Machine-learning estimates, not calculations

film of 1T'-MoTe2(001) on β-SiB3(010); ML-r2SCAN+rVV10 (remark: this method failed a lab check: work of separation); W_sep: 0.59 J m⁻²
Pm-3m YZn(100) on Fm-3m ScS(100); ML-r2SCAN+rVV10; W_sep: 1.95 J m⁻²
film of CsCl-type YbIn(100) on tetragonal SrNb4O6(001); ML-r2SCAN+rVV10; W_sep: 1.82 J m⁻²
film of MAX-phase Ti2GaN(0001) on β-W(111); ML-r2SCAN+rVV10; W_sep: 5 J m⁻²